Surrogate-model predictions

| formula | space group | system | theory | remark | result |
|---|---|---|---|---|---|
| rutile tin dioxide | - | S atom occupying an O lattice site complexed with a Ge atom occupying a Sn lattice site | surrogate DFT-HSE06 | shallow levels aren't counted | transition level above valence band (+2/0) 1.42 eV |
| monoclinic IGZO | P2/m, no. 10 | interstitial Ta diffusion, ordered crystalline, q = +4 | surrogate DFT-HSE06 | - | migration barrier 1.48 eV |
| β-Si3N4 | P63/m | Hf on Si's site next to P on Si's site | ML-estimated DFT-HSE06 | shallow levels aren't counted | transition level above valence band (-1/-2) 4.86 eV |
| hexagonal gallium nitride | - | Ga vacancy complexed with a W atom occupying a Ga lattice site | surrogate DFT-HSE06 | - | binding energy (positive if they attract) (W_Ga(+1) + v_Ga(-3) → W_Ga–v_Ga(-2)) 2.06 eV |
| monoclinic zirconia | - | interstitial F complexed with a Fe atom occupying a Zr lattice site | estimated DFT-HSE06 | shallow levels aren't counted | transition level above valence band (-2/-3) 3.48 eV |
| alpha-quartz silica | P3221, no. 154 | P atom occupying an O lattice site complexed with an As atom occupying an O lattice site | estimated DFT-HSE06 | shallow levels aren't counted | transition level below conduction band (0/-1) 2.48 eV |
| h-boron nitride | P63/mmc, no. 194 | Sb atom occupying a B lattice site complexed with a Ni atom occupying a B lattice site | estimated DFT-HSE06 | - | binding energy (positive if they attract) (Ni_B(-2) + Sb_B(0) → Ni_B–Sb_B(-2)) 1.17 eV |
| monoclinic HfO2 | P21/c | N on O's site next to N on O's site | ML-DFT-HSE06 | - | binding energy (positive if they attract) (between neutral defects) 1.63 eV |
| alpha-Al2O3 | R-3c | N on O's site next to S on O's site | surrogate DFT-HSE06 | - | binding energy (positive if they attract) (N_O(+2) + S_O(+2) → N_O–S_O(+4)) 1.02 eV |
| ZnO | P63mc | In migration by the interstitial mechanism, wurtzite, charge +1 | ML-estimated DFT-r2SCAN | - | migration barrier 0.83 eV |
| 3C-silicon carbide | - | interstitial N complexed with a Cl atom occupying a C lattice site | surrogate DFT-HSE06 | - | binding energy (positive if they attract) (Cl_C(+1) + N_i(0) → Cl_C–N_i(+1)) 1.83 eV |
| alpha-SnO | P4/nmm | As on Sn's site next to Sr on Sn's site | surrogate DFT-HSE06 | - | binding energy (positive if they attract) (As_Sn(-1) + Sr_Sn(0) → As_Sn–Sr_Sn(-1)) 0.32 eV |
| zinc-blende gallium phosphide | F-43m, no. 216 | Zn atom occupying a Ga lattice site complexed with a Ba atom occupying a Ga lattice site | ML-estimated DFT-HSE06 | shallow levels aren't counted | transition level above valence band (0/-1) 0.57 eV |
| monoclinic gallium oxide | C2/m, no. 12 | interstitial Pd diffusion, β-phase, q = +1 | ML-DFT-HSE06 | - | migration barrier 0.3 eV |
| cubic gallium arsenide | F-43m, no. 216 | As-vacancy-assisted migration of As-site F, zinc-blende, q = -1 | surrogate DFT-r2SCAN | - | migration barrier 2.48 eV |
| cubic aluminum arsenide | - | interstitial Na complexed with interstitial F | estimated DFT-HSE06 | - | binding energy (positive if they attract) (F_i(-1) + Na_i(+1) → F_i–Na_i(0)) 0.64 eV |
| tetragonal titanium dioxide | P42/mnm, no. 136 | interstitial H diffusion, rutile, q = -1 | ML-predicted DFT-r2SCAN | - | migration barrier 0.69 eV |
| zinc-blende ZnTe | - | interstitial O complexed with a Mn atom occupying a Zn lattice site | ML-DFT-HSE06 | - | binding energy (positive if they attract) (Mn_Zn(0) + O_i(0) → Mn_Zn–O_i(0)) 0.25 eV |
| zinc-blende cadmium telluride | F-43m, no. 216 | interstitial Cr complexed with a Cd vacancy | surrogate DFT-HSE06 | - | binding energy (positive if they attract) (between neutral defects) 1.87 eV |
| cubic calcium fluoride | Fm-3m, no. 225 | Ca-vacancy-assisted migration of Ca-site B, fluorite-type, q = -1 | ML-estimated DFT-r2SCAN | - | migration barrier 1.46 eV |
| wurtzite AlN | P63mc | As on N's site next to Ca on Al's site | ML-estimated DFT-HSE06 | - | binding energy (positive if they attract) (Fermi level at the valence band's top) 2.59 eV |
| In2O3 | Ia-3 | Ta migration by the interstitial mechanism, bixbyite, charge +3 | ML-predicted DFT-HSE06 | - | migration barrier 1.71 eV |
| cubic boron arsenide | F-43m, no. 216 | B-vacancy-assisted migration of B-site Zr, zinc-blende, q = +2 | estimated DFT-HSE06 | - | migration barrier 3.82 eV |
| Sc2O3 | Ia-3 | Sn migration by the interstitial mechanism, bixbyite, charge +4 | ML-DFT-HSE06 | - | migration barrier 2.17 eV |
| cubic gallium antimonide | F-43m, no. 216 | Ga-vacancy-assisted migration of Ga-site Ca, zinc-blende, q = -4 | surrogate DFT-r2SCAN | - | migration barrier 2.15 eV |
| cubic diamond (carbon) | - | interstitial Cu complexed with interstitial Co | estimated DFT-HSE06 | - | binding energy (positive if they attract) (Co_i(0) + Cu_i(-1) → Co_i–Cu_i(-1)) 1.76 eV |
| tetragonal zirconium silicate | I41/amd, no. 141 | Zn atom occupying a Zr lattice site complexed with a Cu atom occupying a Si lattice site | ML-predicted DFT-HSE06 | - | binding energy (positive if they attract) (Cu_Si(0) + Zn_Zr(-1) → Cu_Si–Zn_Zr(-1)) 0.98 eV |
| cubic molybdenum | Im-3m, no. 229 | Mo-vacancy-assisted migration of Mo-site Cd, bcc | ML-estimated DFT-r2SCAN | - | migration barrier 1.61 eV |
| cubic cuprous oxide | Pn-3m, no. 224 | interstitial Sn diffusion, cuprite, q = +4 | ML-estimated DFT-r2SCAN | - | migration barrier 1.12 eV |
| zinc-blende GeSi | F-43m, no. 216 | interstitial Na complexed with interstitial Li, long-range-ordered alloy | ML-DFT-HSE06 | shallow levels aren't counted | transition level above valence band (+2/0) 0.92 eV |
| diamond-cubic Ge | Fd-3m | Sb on Ge's site next to interstitial Fe | ML-predicted DFT-HSE06 | shallow levels aren't counted | transition level above valence band (+2/+1) 0.18 eV |
| cubic magnesium oxide | Fm-3m, no. 225 | interstitial Cu complexed with a K atom occupying a Mg lattice site | ML-predicted DFT-HSE06 | shallow levels aren't counted | transition level above valence band (+2/+1) 0.66 eV |